Estimates, from a fitted model

# ML-estimated heat conductivity [W/mK]; ML-estimated melting point [K]; ML-estimated bulk modulus [GPa]
Na₃BAs₂: 2.2, 850, 20.7
beryllium aluminum chromium oxide (BeAl₁.₉₉Cr₀.₀₁O₄): 31, 2200, 246
GaMgInTe4: 1.5, 1100, 28.3
Li₀.₀₉Cu₀.₃₆Ag₀.₅InTe₂: 1.2, 990, 36.3
scandium aluminum copper carbide (Sc₂Al₆Cu₂C₇): 12, 1800, 155
Ba0.999Bi0.001F2.001: 6.6, 1600, 57
indium rhodium telluride (InRhTe): 3.6, 1300, 99
GdNa₂ScPtO₅: 2.4, 1800, 125
ZnHgS2: 1.4, 1300, 65
yttrium palladium bismuth antimonide (YPdBi₀.₀₄Sb₀.₉₆): 2.2, 1700, 94
cesium lithium cadmium sulfide (CsLiCdS₂): 1.2, 1200, 31.9
KLuTe₂O₈: 3.1, 1500, 86
bismuth phosphide (BiP): 7.7, 770, 43.8
CsIn2Cl5: 0.60, 630, 16.0
Na₄H₃₀Mo₂O₂₃ (space group C2/c, #15): 1.6, 500, 22.2
barium indium arsenide (Ba₃In₂As₄): 1.1, 1400, 39.3
SrCo5O6: 3.0, 1600, 118
Fe12P5: 4.4, 1400, 163
MgGeP₂: 21, 1300, 71
Li₂O₄GeSr: 3.5, 1700, 87
SmSb₃F₁₈: 1.4, 570, 20.4
Na₆MgW₀.₁₂S₃.₈₈O₁₆: 1.5, 990, 44.5
GaCuSeO: 2.4, 1300, 72
cadmium hydride (CdH₂) (space group Fm-3m, #225): 3.8, 470, 32.9
Sr3Al2N4: 2.7, 1800, 101
Fe₁.₉₃Mg₀.₀₇SiO₄: 3.0, 1600, 143
Ho1.99Co0.01O3 (space group Ia-3): 8, 2700, 152
Sr₃AgPO₆: 1.2, 1700, 88
Zn0.91Mg0.09Se: 5.6, 1600, 63
lithium copper oxide (LiCu₃O₂): 2.5, 1200, 81
CoAs₂.₈₆P₀.₀₆: 11, 1300, 128
K₂ZnGe₃Se₈: 0.8, 870, 20.7